Surrogate-model predictions

With ML-predicted r²SCAN+rVV10, we obtain for a tetragonal Bi2OS2(001)/cubic RbH(100) stack an interfacial work of separation of 0.24 J/m2.
Calculations on a cubic TiNiSn(110)/orthorhombic Sr2SnS4(100) stack with ML-predicted r²SCAN+rVV10 yield an interfacial work of separation of 1.6 J/m2.
Calculations on a tetragonal TaTe4(110)/fcc Cu(111) stack with ML-predicted r²SCAN+rVV10 yield an interfacial work of separation of 1.12 J/m2.
Calculations on P-4m2 Ga2AsP(100) [zincblende (110)] on Fm-3m Mg2Sn(110) with ML-predicted r²SCAN+rVV10 yield an interfacial work of separation of 0.92 J/m2.